Estimates for ideal, clean interfaces

surrogate r2SCAN+rVV10 run on Pm-3m ScPt(111) on Pm-3m NdCd(100) finished: ideal work of separation = 3.1 J/m2
surrogate r2SCAN+rVV10 run on HfTe2(0001) (P-3m1)/InBi(001) (P4/nmm) junction finished: ideal work of separation = 0.3 J/m2
surrogate r2SCAN+rVV10 run on Ti2GaN(0001) (P6_3/mmc)/CuInS2(103) (I-42d) junction (remark: this method failed a lab check: work of separation) finished: ideal work of separation = 3.6 J/m2
surrogate r2SCAN+rVV10 run on Cu2ZnSiS4(010) (Pmn2_1)/MgCl2(0001) (P-3m1) junction finished: ideal work of separation = 0.2 J/m2
surrogate r2SCAN+rVV10 run on P4/mbm Hf3Ge2(111) on Pmmn Cu3Al(021) finished: ideal work of separation = 3.2 J/m2
surrogate r2SCAN+rVV10 run on P42/mnm SnO2(101) on P-3m1 SnS2(0001) finished: ideal work of separation = 0.2 J/m2
surrogate r2SCAN+rVV10 run on NiAl(110) coating on orthorhombic perovskite-structured YAlO3(001) (remark: this method failed a lab check: a work of adhesion's change between two substrates) finished: ideal work of separation = 1.7 J/m2
surrogate r2SCAN+rVV10 run on Rh(111) on Si3N4(10−10) (β-silicon nitride structure) (remark: this method failed its lab check) finished: ideal work of separation = 2.8 J/m2
surrogate r2SCAN+rVV10 run on NiAl(110) coating on scheelite-structured PbWO4(001) (remark: this method failed a lab check: a work of adhesion's change between two substrates) finished: ideal work of separation = 0.7 J/m2
surrogate r2SCAN+rVV10 run on Ir3Si(001) (I4/mcm)/ZrC(100) (Fm-3m) junction finished: ideal work of separation = 3.7 J/m2
surrogate r2SCAN+rVV10 run on ZrSe3(001) (P2_1/m)/CuGaS2(110) (I-42d) junction finished: ideal work of separation = 0.4 J/m2
surrogate r2SCAN+rVV10 run on In(101) (I4/mmm)/BaTiO3(100) (P4mm) junction (remark: this method failed a lab check: work of separation) finished: ideal work of separation = 0.7 J/m2
surrogate r2SCAN+rVV10 run on BaSnO3(110) (Pm-3m)/HfS3(001) (P2_1/m) junction finished: ideal work of separation = 0.3 J/m2
surrogate r2SCAN+rVV10 run on NiSi(001) (Pnma)/CdS(10-10) (P6_3mc) junction (remark: this method failed a lab check: work of separation) finished: ideal work of separation = 1.1 J/m2
surrogate r2SCAN+rVV10 run on TiTc(100) (Pm-3m)/TiAl3(001) (I4/mmm) junction finished: ideal work of separation = 4.6 J/m2
surrogate r2SCAN+rVV10 run on NbIr(101) (P4/mmm)/Ta4N5(001) (I4/m) junction finished: ideal work of separation = 3.2 J/m2
surrogate r2SCAN+rVV10 run on AlNbO4(001) (C2/m)/LiRhO2(10-14) (R-3m) junction finished: ideal work of separation = 1.6 J/m2
surrogate r2SCAN+rVV10 run on ZnSb2O6(100) (P4_2/mnm)/ThOTe(001) (P4/nmm) junction finished: ideal work of separation = 0.3 J/m2
surrogate r2SCAN+rVV10 run on AuSn(10-11) (P6_3/mmc)/NbRu(111) (P4/mmm) junction finished: ideal work of separation = 3.3 J/m2
surrogate r2SCAN+rVV10 run on Pd4Se(001) (P-42_1c)/Sr2B2O5(001) (P2_1/c) junction (remark: this method failed a lab check: work of separation) finished: ideal work of separation = 1.1 J/m2
surrogate r2SCAN+rVV10 run on SrTl(110) (Pm-3m)/MoSi2(101) (I4/mmm) junction finished: ideal work of separation = 2 J/m2
surrogate r2SCAN+rVV10 run on Pm-3m Ca3BiN(110) on Pnma BaBr2(100) finished: ideal work of separation = 0.4 J/m2
surrogate r2SCAN+rVV10 run on FeNi(001) (P4/mmm)/Ni(111) (Fm-3m) junction finished: ideal work of separation = 4.8 J/m2
surrogate r2SCAN+rVV10 run on Fm-3m LaSb(100) on I4/mcm Mo5Ge3(110) finished: ideal work of separation = 2 J/m2